1. amorphous Ta42Hf26Al19La13 oxide: ML-r2SCAN+rVV10 (remark: a learned potential made the glass) ρ 7.40 g/cm^3